Machine-learning estimates, not calculations

According to surrogate r²SCAN+rVV10, IrGe(001) (Pnma)/ZrN(100) (Fm-3m) has a work of separation of 2.08 J/m².